# ML estimates for known or invented materials (not simulated directly)

ML-r2SCAN with HSE06 band edges predicts that a Po-site vacancy in Cs16NiPo14Te2Pt7 (#2) (remark: further charges may be stable) has a transition level above valence band (0/-1) of 1.07 eV. ML-r2SCAN predicts that the ZnO (000-1)/PtIn2 interface has an interface energy of 1.24 J/m². ML-r2SCAN+rVV10 with HSE06 band edges predicts that an YPt2 (110) [Fd-3m]/ZnTe (110) [F-43m] stack (remark: this method failed a lab check) has an electron barrier of 1.16 eV. ML-r2SCAN+rVV10 predicts that the ML Sb2Te3/PdTe2 interface has a unrelaxed work of separation of 0.32 J/m². ML-r2SCAN gives amorphous P58Ni30Fe12 (remark: a learned potential made the glass) a formation energy of -0.22 eV/atom. ML-r2SCAN predicts that PtAgKO2 (#11) has an estimated band gap of 1.02 eV. ML-HSE06 + spin-orbit coupling gives the InxGa1−xP (x = 0.9375)/Cd0.3125Mg0.6875S0.875Te0.125 heterojunction grown on InP(110) (remark: this method failed a lab check) an electron barrier from the first layer into the second of 0.41 eV. ML-r2SCAN predicts that BeTbFrF6 (#4) has a hole mass of 16.7 m_e. ML-r2SCAN+rVV10 gives Si3Rh2Ag3 (R-3) a shear modulus of 43.5 GPa. an ML model of a learned potential predicts that amorphous Sb76Y24 oxide has a density of 4.62 g/cm³. ML-r2SCAN+rVV10 predicts that USc2K3Te6 (#12) has a static permittivity of 13.9. ML-r2SCAN gives Sn5Pd2 (#129) an energy of formation of -0.21 eV/atom. ML-r2SCAN+rVV10 with HSE06 band edges predicts that the ThOTe (001) [P4/nmm]/GeAsSe (001) [Pnna] heterojunction has a valence offset (film less substrate) of 0.59 eV. ML-HSE06 predicts that melt-quenched amorphous Se76Sb11Ge7Ga6 (remark: a learned potential made the glass) has an estimated gap without tail states of 1.85 eV. ML-HSE06 predicts that I on Se's site in InGeSe (R-3m) (remark: further charges may be stable) has a transition level above valence band (+1/0) of 0.76 eV. ML-r2SCAN+rVV10 with HSE06 band edges predicts that Fm-3m Au(110) on P-3m1 HfS2(0001) (remark: this method failed a lab check) has an electron barrier of 0.24 eV. ML-r2SCAN+rVV10 predicts that LaTe (100) [Fm-3m] on an YI3 (0001) [R-3] substrate (remark: this method failed a lab check) has a work of separation of 0.37 J/m². ML-HSE06 gives Sr on Ag's site in Ag3PS4 (Pmn21) (remark: further charges may be stable) a transition level above valence band (+1/0) of 2.16 eV. ML-r2SCAN+rVV10 gives Bi37Zn7ScSr14 (#107) an estimated band gap of 0.00 eV. ML-r2SCAN predicts that the (221) Pd5Ti surface (#65) has a surface energy of 1.71 J/m2. ML-r2SCAN+rVV10 with HSE06 band edges gives a TiAl3 (001) [I4/mmm]/HfSiO4 (100) [I41/amd] stack (remark: this method failed a lab check) an electron barrier of 2.09 eV. ML-HSE06 predicts that F on the O site in Ca2BNbO6 (#7) (remark: further charges may be stable) has a transition level above valence band (+1/0) of 4.26 eV. ML-HSE06 predicts that BaGeF6 (#166) has an electronic permittivity of 2.21. ML-r2SCAN+rVV10 predicts that V2Sr4O9 (#165) has a shear modulus of 33.2 GPa. an ML model of the study of adsorption in HSE06 (starting from r2SCAN's structures) predicts that the (110) surface of Zr7TiSb2 (I-4) has an adsorption energy of H by HSE06 of -1.27 eV. ML-r2SCAN gives melt-quenched amorphous TiO2-Ta2O5-In2O3 (22.2 mol% Ta2O5 and 16.7 mol% In2O3, balance TiO2) (remark: a learned potential made the glass) a static dielectric constant of 22.3. ML-r2SCAN gives the Ga2AsSb (110)/Pd interface an interface energy of -2.06 J/m². ML-r2SCAN gives melt-quenched amorphous ZnO-Ga2O3-Y2O3-ZrO2 (17.1 mol% Ga2O3, 16.5 mol% ZrO2 and 9.5 mol% Y2O3, balance ZnO) (remark: a learned potential made the glass) a static dielectric constant of 15.2. ML-r2SCAN gives the (110) In2MgSiN4 surface (#31) an ionization energy of 4.88 eV. ML-HSE06 predicts that the (001) surface of SnI2 (C2/m) (from the bulk band edges) has an ionization energy of 5.80 eV. ML-r2SCAN+rVV10 predicts that Ge2Sb2Te5 (0001) [P-3m1] on a Te2O5 (001) [P21] substrate (remark: this method failed a lab check) has a work of separation of 0.29 J/m². ML-r2SCAN gives AlTi4Hf3C2 (#1) an energy of formation of -0.52 eV/atom.